Rough figures, taken from calculations and perturbed at random

## alpha-quartz GeO2 (P3121), Al on Ge's site next to F on O's site
approximate HSE06 results
binding energy (positive if they attract) (Al_Ge(0) + F_O(+1) → Al_Ge–F_O(+1)): 0.5 eV

## α-quartz SiO2, Ge-on-Si substitution and Hf on the Si sublattice on neighbouring sites
approximate HSE06 results
charge-neutral pair binding energy: 0.6 eV

## bixbyite Sc2O3, single F atom replacing O paired with Si occupying one Sc site at nearest-neighbour distance
approximate HSE06 results
energy lowering upon pairing, F_O(+1) + Si_Sc(+1) → F_O–Si_Sc(+2): 0.22 eV

## α-Al2O3, C on O's site next to Zn on Al's site
approximate HSE06 results
complex binding energy, C_O(+2) + Zn_Al(-1) → C_O–Zn_Al(+1): 1.48 eV

## β-Ga2O3 (C2/m), nearest-neighbor pair of In in place of one Ga atom and an Al atom occupying a Ga site
approximate HSE06 results
binding energy (positive if they attract) (Al_Ga(0) + In_Ga(0) → Al_Ga–In_Ga(0)): -0.01 eV

## bixbyite In2O3, extra F atom between lattice sites paired with the F_O substitutional defect at nearest-neighbour distance
approximate HSE06 results
remark: F_i can rearrange into a lower defect
complex binding energy for total charge +1: 0.38 eV

## zinc-blende SiGe, Si vacancy and the F interstitial side by side, an ordered alloy
approximate HSE06 results
remark: v_Si–F_i(+1) can rearrange into a lower defect; F_i(+1) can rearrange into a lower defect; F_i can rearrange into a lower defect
complex binding energy, v_Si(0) + F_i(+1) → v_Si–F_i(+1): 1.99 eV

## β-Si3N4, first-neighbour pair formed by a single Si atom replacing N and substitutional Si on the N site
approximate HSE06 results
remark: Si_N–Si_N(-4) may not be converged; some electrons of Si_N–Si_N(-4) may be the host's own
binding energy evaluated at the conduction band's bottom: 1.04 eV

## monoclinic HfO2 (P21/c), nearest-neighbour pair of Si occupying one Hf site and substitutional Nb on the Hf site
approximate HSE06 results
binding energy of the neutral pair: -0.36 eV

## monoclinic ZrO2, C atom occupying an O site next to Hf substituting for Zr
approximate HSE06 results
remark: C_O–Hf_Zr(+6) may not be converged; C_O(+6) may not be converged
binding energy evaluated at the host's own trapped hole's level: 0.22 eV

## HfZrO4 (Pc), Y on Hf's site next to Y on Zr's site, an ordered alloy
approximate HSE06 results
remark: the host may rearrange around Y_Hf–Y_Zr(+2); the host may rearrange around Y_Hf(+1); the host may rearrange around Y_Zr(+1)
binding energy for Y_Hf(+1) + Y_Zr(+1) → Y_Hf–Y_Zr(+2): 1.05 eV

## 4H-SiC, 1NN complex of Cl substituting for C with one B atom in place of a host Si atom
approximate HSE06 results
binding energy for B_Si(-1) + Cl_C(0) → B_Si–Cl_C(-1): 1.21 eV

## diamond cubic Si (Fd-3m), nearest-neighbour pair of an interstitial C atom and a single B atom replacing Si
approximate HSE06 results
neutral-state association energy: 2.1 eV

## zircon-type ZrSiO4, single Zr vacancy next to substitutional F on the O site
approximate HSE06 results
binding energy of the complex formed via F_O(+1) + v_Zr(-2) → F_O–v_Zr(-1): 1.93 eV

## wurtzite ZnO, Li on Zn's site next to S on O's site
approximate HSE06 results
remark: a level of Li_Zn(0) may be missing; Li_Zn probably holds its hole too weakly here
binding energy for all-neutral constituents: 0.55 eV

## wurtzite GaN, substitutional Al on the Ga site and the Sc-on-Ga substitution on neighbouring sites
approximate HSE06 results
binding energy of the pair in charge state 0: -0.29 eV

## zinc-blende GaAs (F-43m), Si_Ga-V_Ga pair
approximate HSE06 results
remark: v_Ga can rearrange into a lower defect
fixed-charge binding energy (q = -2): 0.78 eV

## wurtzite AlN (P63mc), Ga on Al's site next to Si on Al's site
approximate HSE06 results
binding energy (positive if they attract) (Ga_Al(0) + Si_Al(+1) → Ga_Al–Si_Al(+1)): -0.09 eV

## zinc-blende GaP, complex of Mg substituting for Ga and a vacancy on the P site
approximate HSE06 results
remark: v_P can rearrange into a lower defect
energy released by the reaction Mg_Ga(-1) + v_P(+3) → Mg_Ga–v_P(+2): 1.4 eV

## cubic Y2O3, Hf on Y's site next to Si on Y's site
approximate HSE06 results
binding energy associated with Hf_Y(+1) + Si_Y(+1) → Hf_Y–Si_Y(+2): -0.07 eV